# A fitted model's guesses for possibly hypothetical materials (not first-principles results)

With ML-r2SCAN+rVV10, we obtain for Na3PS4 [Pnma] a hole mass of 1.90 m_e. With ML-r²SCAN, we obtain for Sr6MgSnB6O18 [R-3] a hole mass of 15.1 m_e. Calculations on UGa2Cl6 [Pm-3n] with ML-r2SCAN+U+rVV10 yield a hole mass of 4.2 m_e. Calculations on BiZnK2Sb [Pm] with ML-r2SCAN+rVV10 yield a hole mass of 0.45 m_e. Calculations on EuSr3GeO6 [R-3c] with ML-r²SCAN yield a hole mass of 17.4 m_e. Calculations on LiK2F3 [Immm] with ML-r2SCAN+rVV10 yield a hole mass of 4.4 m_e. With ML-r2SCAN+rVV10, we obtain for C10H22Si2O4V [C2] a hole mass of 32 m_e. Calculations on FeRe4Sb2O9 [Cm] with ML-r2SCAN+U yield a hole mass of 2.67 m_e. With ML-r²SCAN, we obtain for BiFeRbCs3P2S9 [P-1] a hole mass of 12.1 m_e. Calculations on CoSb2F12 [P-1] with ML-r2SCAN+U+rVV10 yield a hole mass of 39 m_e. Calculations on Ca2SrI6 [C2/m] with ML-r2SCAN+rVV10 yield a hole mass of 1.22 m_e. With ML-r²SCAN, we obtain for CaAgP [P63mc] a hole mass of 0.206 m_e. With ML-r2SCAN+rVV10, we obtain for Sb16Te8SeS7I16 [P-1] a hole mass of 1.33 m_e. Calculations on NaH6SO6F [P21/c] with ML-r2SCAN+rVV10 yield a hole mass of 25.2 m_e. With ML-r²SCAN, we obtain for ordered Sr0.5Ca0.5O [P4/nmm] a hole mass of 1.44 m_e. With ML-r2SCAN+U, we obtain for CrBa2SbO6 [Fm-3m] a hole mass of 2.98 m_e.